Provenance: each value below was estimated by a machine-learned model emulating the named method, and none was calculated or measured. Some random noise has been added.

As for baddeleyite-type ZrO2(-111) coated with Re(0001), with 7.5e14 atoms/cm² of O at the boundary (remark: this method failed a lab check: a work of adhesion's change between two substrates), the work of separation after relaxation with surrogate r2SCAN+rVV10 comes out at 1.0 J/m2.
Question: For the interface between CuPd(110) and X1 oxyorthosilicate-type La2SiO5(-101) containing 0.75 ML of B (remark: not checked against measurements), what is the interfacial work of separation (both surfaces relaxed, impurity retained by the one that binds it more strongly) in surrogate r2SCAN? Answer: 0.9 J/m2.
In surrogate r2SCAN, the work of separation (relaxed, with the impurity staying on whichever surface gives the lower energy) associated with Re(0001) on HfO2(101) (tetragonal zirconia structure) with an amount of B equivalent to 0.71 ML trapped beneath the film (remark: not checked against measurements) is 1.17 J/m2.
Going by surrogate r2SCAN+rVV10, the relaxed separation energy per unit area for TiN(001)/Hf-ended HfB2(0001) (aluminium diboride structure) with 10.8 atoms/nm² of B between film and substrate (remark: this method has passed no lab check, and failed one on pairs that react) should be 3.0 J/m².
The relaxed work of separation (cost per unit area of detaching the film, with the impurity on the more favourable face) for LiYF4(101) (scheelite structure) covered first with 1.3e15 atoms/cm² of Cl and then with Ta(110) (remark: not checked against measurements), according to surrogate r2SCAN, is 0.19 J/m².
For the La(111)/CrB-type TaB(111) interface after the addition of Cl at 1.14 monolayer coverage (remark: not checked against measurements), the surrogate r2SCAN relaxed interfacial work of separation is 1.5 J/m².
The entry for Ru-ended caesium chloride-type RuSi(111) covered first with an amount of Al equivalent to 0.60 ML and then with Ag(001) (remark: this method has passed no lab check, and failed one on pairs that react) records the surrogate r2SCAN+rVV10 work of separation (relaxed, with the impurity staying on whichever surface gives the lower energy) as 2.47 J/m2.
System: Pt(001) bonded to SiO2(101) (α-cristobalite structure) with N impurities at 1.2e15 cm⁻² in between (remark: this method failed a lab check: a work of adhesion's change between two substrates); functional: surrogate r2SCAN+rVV10; impurity-modified work of separation: 0.3 J/m².
[surrogate r2SCAN] The interfacial work of separation (both surfaces relaxed, impurity retained by the one that binds it more strongly) for Ni(001) in contact with HfO2(101) (tetragonal zirconia structure) across an interface containing 4.5e14 Cl atoms per square centimetre (remark: not checked against measurements) is about 0.0 J/m2.
Our surrogate r2SCAN+rVV10 estimate of the impurity-modified work of separation for the Co(0001)/Ti-ended tetragonal perovskite-type PbTiO3(100) junction incorporating 9.2e14 C atoms per square centimetre (remark: this method failed a lab check: a work of adhesion's change between two substrates) is 1.0 J/m2.
